* In4KCN3 (Cc, monoclinic): ML-r2SCAN predicted band-gap energy 0.3 eV
* Gd2CN3Cl(201) (Cmmm, orthorhombic): ML-r2SCAN specific surface energy 0.7 J/m²
* Ta-Si glass (36 at.% Si, balance Ta): ML-r2SCAN (remark: a learned potential made the glass) energy of formation ΔEf -0.3 eV/atom
* a-Hf2La2O7 in contact with Si: ML-r2SCAN with hybrid band edges (remark: a learned potential made the glass; this method failed a lab check) conduction band offset (Hf2La2O7 relative to Si) 1.8 eV
* Sc2GeTe4 (Pmma, orthorhombic), tellurium vacancy (V_Te), in the growth that favours it most: ML-r2SCAN+rVV10 with HSE06 band edges (remark: further charges may be stable) ΔHf (EF = E_VBM + Eg/2) 2.3 eV
* two-layer Ta3Br8 slab: ML-r2SCAN+rVV10 (remark: this method failed a lab check) separation work 0.24 J/m²
* Si0.75Ge0.125Sn0.125/Si1−xGex (x = 0.875) heterojunction grown on Si(001): ML-HSE06 with spin–orbit coupling (remark: this method failed a lab check) CBM of Si0.125Ge0.875 relative to Si0.75Ge0.125Sn0.125 0.3 eV
* GdVO4(110)/Sr4As2O(001) interface, coincidence cell 2: ML-r2SCAN+rVV10 with HSE06 band edges (remark: 4f levels left out) VBM of GdVO4 relative to Sr4As2O -4.0 eV
* PdBa (P63/mmc, hexagonal), neutral barium vacancy (V_Ba), Ba-rich: ML-r2SCAN formation enthalpy 2.4 eV
* AgZnF6 (R-3), Zn on F's site: ML-HSE06 (remark: further charges may be stable) (1+/0) charge transition level above the VBM 1.5 eV
* CrTiSnO6 (P42nm): ML-r2SCANh (remark: without LO-TO splitting) highest phonon wavenumber at q = 0 (without LO–TO splitting) 805 cm^-1
* amorphous (Si0.53Zr0.47)O2: ML-r2SCAN+rVV10 (remark: a learned potential made the glass) energy of formation ΔEf -3.3 eV/atom
* SnInSbSe (R3m, rhombohedral): ML-r2SCAN+rVV10 bulk modulus K 31 GPa
* Ca2Sn (Pnma), Sb on Sn's site: ML-r2SCAN with HSE06 band edges (remark: further charges may be stable) (1+/0) charge transition level above the VBM 0.4 eV
* CaK2Si4O10 (P-1, triclinic): ML-r2SCAN (remark: without LO-TO splitting) highest phonon wavenumber at q = 0 (without LO–TO splitting) 1163 cm^-1
* AlSc in contact with a-HfO2: ML-r2SCAN (remark: a learned potential made the glass) work of separation W_sep without relaxation 3.2 J/m²
* GdScF6(0001) (R-3, rhombohedral), from the bulk band edges: ML-HSE06 valence band maximum below the vacuum level 11.6 eV
* Mo2GeB (P63/mmc), (0001) surface: ML-PBEsol specific surface energy 2.3 J/m²
* amorphous silicon aluminum scandium titanium oxide (Si0.47Al0.28Sc0.16Ti0.09O1.78): ML-HSE06 (remark: a learned potential made the glass) predicted band gap including tail states 4.7 eV
* CoAl on 6H-SiC(0001): ML-r2SCAN interfacial energy 1.7 J/m²
* Al5LaSr4 (P4/mmm, tetragonal): ML-r2SCAN bare plasma frequency ωpl 3.9 eV
* V3W3C (Fd-3m, cubic): ML-r2SCAN (remark: without LO-TO splitting) highest phonon wavenumber at q = 0 (without LO–TO splitting) 700 cm^-1
* GaNiCoSc (F-43m, cubic): ML-r2SCAN bulk modulus K 138 GPa
* Mn5B6(110) (Cmmm, orthorhombic): ML-r2SCAN WF 4.8 eV